Neural-network predictions for materials that may not exist.

[ML-HSE06] ClF [Cmc2₁, No. 36]: estimated band gap Eg = 3.82 eV
[ML-HSE06] Ca5Cu3Pd2Se10O40 [C2/m]: estimated band gap Eg = 2.99 eV
[ML-HSE06] Au₈Pd₃In₂ [Cmmm, No. 65]: estimated band gap Eg = 0.00 eV
[ML-HSE06] ordered Mg₀.₅Zn₀.₅SiP₂ [Pc, No. 7]: estimated band gap Eg = 2.18 eV
[ML-HSE06] Cs₃Nb₂F₉ [P6₃/mmc, No. 194]: estimated band gap Eg = 2.14 eV
[ML-HSE06] C14H14AgClN4O4 [P-1]: estimated band gap Eg = 3.52 eV
[ML-HSE06] LaMg2NbN4 [R3]: estimated band gap Eg = 3.47 eV
[ML-GW (G0W0@r²SCAN)] BeHgSi₂As₄ [I4̄, No. 82]: estimated band gap Eg = 1.75 eV
[ML-HSE06] Rb₂RuBr₄Cl₂ [C2/m, No. 12]: estimated band gap Eg = 1.61 eV
[ML-HSE06] RbBaBiTeO6 [F-43m]: estimated band gap Eg = 2.59 eV
[ML-HSE06] Cs2Ce2SnSe6 [P31]: estimated band gap Eg = 1.54 eV
[ML-HSE06] Ta2NbAl2Pb4BrO14 [Fm-3m]: estimated band gap Eg = 3.29 eV
[ML-G0W0 with spin-orbit coupling] ordered Mg₁.₅Hg₀.₅BeSe₃ [Amm2, No. 38]: estimated band gap Eg = 3.17 eV
[ML-HSE06] RbBaAlGe₃O₉ [P2₁/c, No. 14]: estimated band gap Eg = 5.34 eV
[ML-HSE06] BaSe [Pnma, No. 62]: estimated band gap Eg = 2.59 eV
[ML-HSE06] LiNpCl₆ [C2/m, No. 12]: estimated band gap Eg = 2.41 eV
[ML-GW (G0W0@r²SCAN)] B44C3 [P1]: estimated band gap Eg = 2.19 eV
[ML-HSE06] Na₇BaAl₈O₁₅N [P1, No. 1]: estimated band gap Eg = 3.95 eV
[ML-HSE06] Cs₂SnIBr₃ [I4mm, No. 107]: estimated band gap Eg = 1.60 eV
[ML-HSE06] GeRu2Te2 [I4/mmm]: estimated band gap Eg = 0.00 eV
[ML-HSE06] Tl2Sn2S3 [R-3m]: estimated band gap Eg = 0.31 eV
[ML-HSE06] Cu₃ZnO₄ [C222, No. 21]: estimated band gap Eg = 2.70 eV
[ML-HSE06] NaMg2GaTe4 [Pc]: estimated band gap Eg = 2.59 eV
[ML-HSE06] AgNbO₂F₂ [Cmmm, No. 65]: estimated band gap Eg = 2.96 eV